Approximate values from a learned model for known or invented materials (not simulated directly)

IrPtP [P4/nmm]
functional: ML-r²SCAN
Debye temperature: 289 K

Zr6GeAs3P2 [C2/m]
functional: ML-r²SCAN
Debye temperature: 417 K

Mn3Os4Al [I4/mmm]
functional: ML-r²SCAN
Debye temperature: 430 K

TaRh5Zn4 [P4/mmm]
functional: ML-r²SCAN
Debye temperature: 353 K

HfZrMoRh [P4mm]
functional: ML-r²SCAN
Debye temperature: 285 K

Ir3GeO6 [R3]
functional: ML-r²SCAN+U
Debye temperature: 411 K

CaMgAu3 [Cmcm]
functional: ML-r²SCAN
Debye temperature: 162 K

Al5Zn2Sn2Sb4As5 [P-1]
functional: ML-r²SCAN+rVV10
Debye temperature: 295 K

Tl6SCl4 [P4/mnc]
functional: ML-r²SCAN+rVV10
Debye temperature: 131 K

Ti6Ir5Pd [C2/m]
functional: ML-r²SCAN
Debye temperature: 357 K

HfNb3In3Ga10Au8 [R3m]
functional: ML-r²SCAN
Debye temperature: 229 K

NbMo2Se2S4 [R3m]
functional: ML-r²SCAN+rVV10
Debye temperature: 305 K